# A fitted model's guesses for real and hypothetical materials (not calculations)

| formula | symmetry | case | functional | formation energy [eV] |
|---|---|---|---|---|
| Ca5O2 | C2/c | neutral Ca vacancy, Ca-rich | ML-r2SCAN meta-GGA | 1.10 |